Surrogate-model predictions

According to ML-r2SCAN+rVV10, Ta₂N(101̄0) grown on CoGa(110) has a work of separation W_sep of 3.4 J m⁻².
According to ML-r2SCAN+rVV10, Fd-3m Ti2C(111) on Fm-3m Pd(111) has a work of separation W_sep of 5.8 J m⁻².
At the ML-r2SCAN+rVV10 level, Fm-3m Rb2PbCl6(110) on P-3m1 Pr2O2Se(0001) shows a work of separation W_sep of 1 J m⁻².
According to ML-r2SCAN+rVV10, MnPd(001) grown on VRh₃(110) has a work of separation W_sep of 4.3 J m⁻².
According to ML-r2SCAN+rVV10, a film of Nb(110) on MgO(110) (remark: this method failed a lab check: a work of adhesion's change between two substrates) has a work of separation W_sep of 2.1 J m⁻².
At the ML-r2SCAN+rVV10 level, P213 CoSi(100) on Fm-3m NaF(100) (remark: this method failed a lab check: work of separation) shows a work of separation W_sep of 0.6 J m⁻².
At the ML-r2SCAN+rVV10 level, AuZn(100) grown on BAsO₄(100) (remark: this method failed a lab check: work of separation) shows a work of separation W_sep of 0.7 J m⁻².
According to ML-r2SCAN+rVV10, Ru(101̄0) grown on AgCuS(010) (remark: this method failed a lab check: work of separation) has a work of separation W_sep of 2.9 J m⁻².
At the ML-r2SCAN+rVV10 level, MnPt(001) grown on Tm(101̄0) shows a work of separation W_sep of 3.3 J m⁻².
According to ML-r2SCAN+rVV10, Pm-3m TiRu(100) on P21/c Ag2SiS3(001) (remark: this method failed a lab check: work of separation) has a work of separation W_sep of 2.5 J m⁻².
According to ML-r2SCAN+rVV10, Zn(101̄0) grown on BaTe₃(101) (remark: this method failed a lab check: work of separation) has a work of separation W_sep of 0.7 J m⁻².
According to ML-r2SCAN+rVV10, ThGe(100) grown on Na₃As(0001) (remark: this method failed a lab check: work of separation) has a work of separation W_sep of 0.7 J m⁻².